Predictions of a model fitted to DFT for real and hypothetical materials (not simulated directly)

* copper sulfide (Cu5S3) [P63/mmc], (0001) face: an ML model of the study of adsorption in HSE06+D4 (starting from r2SCAN's structures) H* adsorption energy ΔE_ads (hybrid DFT, HSE06+D4) -0.07 eV
* barium magnesium oxide (Ba2Mg3O5) [C2/m], (111) face: ML-RPBE E_ads of OH (RPBE) 0.45 eV
* IrSiAs (010) surface [Pmn21]: ML-RPBE E_ads of CH3 (RPBE) 0.42 eV
* ruthenium germanide (RuGe2) [I4/mcm], (110) face: ML-r²SCAN energy of adsorption of CO (r²SCAN meta-GGA) -1.31 eV
* Ti3Ga3Rh2 intermetallic [Pmmm], (112) face: ML-RPBE carbon adsorption energy calculated with the RPBE functional 1.70 eV
* BaAc8Ni4 [C2/m], (100) surface: ML-RPBE nitrogen adsorption energy calculated with the RPBE functional -1.49 eV
* Hf2Fe17 intermetallic [R-3m], (0001) face: ML-RPBE sulfur adsorption energy calculated with the RPBE functional -2.52 eV
* actinium nickel selenide (AcNiSe) [Pmma], (100) face: ML-r²SCAN E_ad of S using r²SCAN -2.57 eV
* CaPdGa [Pnma], (103) surface: ML-RPBE nitrogen adsorption energy calculated with the RPBE functional 0.12 eV
* yttrium nickel selenide (Y5Ni2Se2) [Cmce], (001) face: an ML model of the study of adsorption in HSE06 (starting from r2SCAN+rVV10's structures) E_ads of CO (HSE06) -2.21 eV
* GdMgAu [P-62m], (10-10) surface: ML-r²SCAN energy of adsorption of NH3 (r²SCAN meta-GGA) -0.99 eV
* hafnium tantalum nitride (Hf6TaN8) [Cm], (20-3) face: ML-RPBE E_ads of COOH (RPBE) -1.58 eV
* ZrNiCu intermetallic [I4mm], (103) face: ML-r²SCAN E_ad of O using r²SCAN -2.38 eV
* yttrium aluminum boride (YAlB3) [P3m1], (0001) face: ML-RPBE E_ads of OH (RPBE) -1.70 eV
* C10H11ClN2O2S (01-1) surface [P-1]: ML-RPBE nitrogen adsorption energy calculated with the RPBE functional 2.22 eV
* titanium silicide (Ti2Si) [Pnma], (102) face: ML-RPBE E_ads of CO (RPBE) -2.72 eV